# Values estimated by a neural network (not first-principles results)

| formula | space group | method | interband part of Im ε(ω) at a photon energy of 1.5 eV |
|---|---|---|---|
| WSi3 | P21/m | ML-DFT (r2SCAN) | 11.1 |
| rhombohedral Ca$_{2}$Sc$_{6}$Al$_{3}$ | R$\bar{3}$c, no. 167 | ML-DFT (r2SCAN) | 23.9 |
| orthorhombic Ca$_{5}$Mg | Cmmm, no. 65 | ML-DFT (r2SCAN) | 8.3 |
| monoclinic SiSb$_{8}$PtAu$_{2}$ | Pc, no. 7 | ML-DFT (r2SCAN) | 38.0 |
| ScSnPd6PtAu7 | I-4m2 | ML-DFT (r2SCAN) | 25.4 |
| monoclinic AgAuNi | Cm, no. 8 | ML-DFT (r2SCAN) | 22.1 |
| monoclinic SrCu$_{2}$Ga | P2$_{1}$/m, no. 11 | ML-DFT (r2SCAN) | 17.4 |
| orthorhombic Fe$_{2}$RuZn$_{3}$ | Cmmm, no. 65 | ML-DFT (r2SCAN) | 28.2 |
| Mg12Mn10Fe3Pt5 | P4/mmm | ML-DFT (r2SCAN) | 27.0 |
| orthorhombic Y$_{2}$Pt$_{3}$Si | Pmm2, no. 25 | ML-DFT (r2SCAN) | 20.8 |
| orthorhombic Ni$_{7}$Ge$_{4}$ | Imm2, no. 44 | ML-DFT (r2SCAN) | 22.0 |
| orthorhombic La$_{3}$Ta$_{3}$Ga$_{3}$Rh$_{4}$S$_{18}$ | Pmm2, no. 25 | ML-DFT (r2SCAN) | 3.87 |
| tetragonal Mg$_{8}$Cu$_{3}$Ni$_{9}$AgPt$_{3}$ | I4/mmm, no. 139 | ML-DFT (r2SCAN) | 22.5 |
| hexagonal LaIrSn | P6$_{3}$/mmc, no. 194 | ML-DFT (r2SCAN) | 16.2 |
| orthorhombic Sr$_{2}$PtGe$_{6}$ | Amm2, no. 38 | ML-DFT (r2SCAN) | 17.6 |
| monoclinic Nb$_{2}$RhPt$_{6}$ | C2/m, no. 12 | ML-DFT (r2SCAN) | 40.1 |